Estimated by a model fitted to DFT

{"formula": "film of tetragonal CaMoO4(001) on tetragonal ZrO2(001)", "xc": "surrogate r2SCAN+rVV10", "work of separation [J/m2]": 1.7}
{"formula": "P42/mnm IrO2(100) on Pa-3 RuTe2(110)", "xc": "surrogate r2SCAN+rVV10", "remark": "this method failed a lab check: work of separation", "work of separation [J/m2]": 1.7}
{"formula": "P6222 NbSi2(10-10) on Im-3m Ta(100)", "xc": "surrogate r2SCAN+rVV10", "work of separation [J/m2]": 4.5}
{"formula": "film of hexagonal La(0001) on trigonal PtTe2(0001)", "xc": "surrogate r2SCAN+rVV10", "work of separation [J/m2]": 1.9}
{"formula": "Au(111) in contact with zabuyelite-type Li2CO3(001)", "xc": "surrogate r2SCAN+rVV10", "remark": "this method failed a lab check: a work of adhesion's change between two substrates", "work of separation [J/m2]": 0.4}
{"formula": "film of monoclinic Co2Al9(001) on tetragonal NdSF(001)", "xc": "surrogate r2SCAN+rVV10", "remark": "this method failed a lab check: work of separation", "work of separation [J/m2]": 1.3}
{"formula": "film of tetragonal FePt(101) on hexagonal Sc2O2S(0001)", "xc": "surrogate r2SCAN+rVV10", "remark": "this method failed a lab check: work of separation", "work of separation [J/m2]": 1}
{"formula": "film of cubic ZrMo2(100) on cubic ScPd3(100)", "xc": "surrogate r2SCAN+rVV10", "work of separation [J/m2]": 4.2}
{"formula": "film of orthorhombic LaGaO3(001) on orthorhombic KAuO2(001)", "xc": "surrogate r2SCAN+rVV10", "work of separation [J/m2]": 0.3}
{"formula": "film of orthorhombic PtF4(100) on cubic AlP(110)", "xc": "surrogate r2SCAN+rVV10", "work of separation [J/m2]": 3.1}
{"formula": "film of cubic VH2(111) on orthorhombic CdP2(110)", "xc": "surrogate r2SCAN+rVV10", "remark": "this method failed a lab check: work of separation", "work of separation [J/m2]": 0.8}
{"formula": "film of tetragonal IrO2(100) on hexagonal NbAu2(10-10)", "xc": "surrogate r2SCAN+rVV10", "work of separation [J/m2]": 5.4}
{"formula": "I4/mcm Zr2Ni(101) on I41/amd Mo2N(100)", "xc": "surrogate r2SCAN+rVV10", "work of separation [J/m2]": 3.5}
{"formula": "P63/mmc Ti2GaN(0001) on I4/mmm In(001)", "xc": "surrogate r2SCAN+rVV10", "work of separation [J/m2]": 3.1}
{"formula": "film of cubic LaMg(110) on cubic ZrW2(110)", "xc": "surrogate r2SCAN+rVV10", "work of separation [J/m2]": 3.2}
{"formula": "film of cubic SrF2(111) on orthorhombic HfGeTe4(010)", "xc": "surrogate r2SCAN+rVV10", "work of separation [J/m2]": 0.2}
{"formula": "film of cubic SrTl(110) on monoclinic ZrTe3(001)", "xc": "surrogate r2SCAN+rVV10", "work of separation [J/m2]": 1.3}
{"formula": "film of monoclinic Pt3Si(11-1) on tetragonal SrHCl(001)", "xc": "surrogate r2SCAN+rVV10", "remark": "this method failed a lab check: work of separation", "work of separation [J/m2]": 0.5}
{"formula": "film of cubic Co2MnGa(110) on orthorhombic Ti3B4(001)", "xc": "surrogate r2SCAN+rVV10", "work of separation [J/m2]": 3.8}
{"formula": "P4/mcc NbTe4(100) on R-3m PtCoO2(11-20)", "xc": "surrogate r2SCAN+rVV10", "work of separation [J/m2]": 1.2}
{"formula": "film of cubic Cs(100) on tetragonal InGaSb2(100) [zincblende (110)]", "xc": "surrogate r2SCAN+rVV10", "remark": "this method failed a lab check: work of separation", "work of separation [J/m2]": 0.9}
{"formula": "film of cubic NdTe(100) on monoclinic Cu2GeS3(010)", "xc": "surrogate r2SCAN+rVV10", "remark": "this method failed a lab check: work of separation", "work of separation [J/m2]": 1.2}
{"formula": "film of orthorhombic PtGe(001) on hexagonal VB2(10-12)", "xc": "surrogate r2SCAN+rVV10", "work of separation [J/m2]": 3.3}
{"formula": "film of tetragonal V3B2(100) on TiSi2(010) (Fddd)", "xc": "surrogate r2SCAN+rVV10", "work of separation [J/m2]": 4.6}